Estimates from a network trained on simulations for real and hypothetical materials (not first-principles results)

At the ML model of a learned potential level, amorphous Si0.54Al0.46O1.77 shows a volumetric mass density of 2.4 g cm⁻³.
According to an ML model of a learned potential, amorphous As0.76Ge0.17Si0.07 has a volumetric mass density of 4.5 g cm⁻³.
According to an ML model of a learned potential, amorphous S0.4Se0.33Sb0.27 has a volumetric mass density of 4.2 g cm⁻³.
At the ML model of a learned potential level, amorphous Se0.44Te0.25As0.23Si0.08 shows a volumetric mass density of 4.4 g cm⁻³.
According to an ML model of a learned potential, amorphous As58Ti42 oxynitride with 38% N has a volumetric mass density of 4.3 g cm⁻³.
At the ML model of a learned potential level, amorphous Si0.79La0.21O1.9 shows a volumetric mass density of 3.1 g cm⁻³.
At the ML model of a learned potential level, amorphous As0.57Te0.33Sb0.1 shows a volumetric mass density of 5.3 g cm⁻³.
At the ML model of a learned potential level, amorphous Sb0.74Si0.26 shows a volumetric mass density of 5.2 g cm⁻³.